formula & symmetry & case & method & remark & result \\
\hline
MnSb2O4 & Pbcn & - & ML-r²SCAN+U & - & static dielectric constant 14.1 \\
Ca(111) on KCl(001) (rock salt structure) & - & - & ML-r²SCAN+rVV10 & this method failed a lab check & work of separation 0.22 J/m² \\
1L MoSe$_{2}$ contacted by Ni (111) & - & - & ML-r²SCAN+rVV10 & - & unrelaxed work of separation 1.24 J/m² \\
YScO$_{2}$ & R-3m, No. 166 & - & ML-r²SCAN+rVV10 & - & formation energy -3.17 eV per atom \\
K2CdOF2 & Immm & (123) surface & ML-r²SCAN & - & ionization potential 3.57 eV \\
(001) Mg$_{2}$RhCeTaO$_{8}$ surface & C2, No. 5 & - & ML-r²SCAN & - & ionization potential 5.14 eV \\
copper containing dissolved iron at 650 kelvin & - & - & ML-r²SCAN & - & free energy of segregation to grain boundaries -0.14 eV \\
NaCdAlS$_{3}$ & Cc, No. 9 & at T = 300 K & ML-r²SCAN+rVV10 & - & isotopically pure lattice thermal conductivity 2.11 W/(m K) \\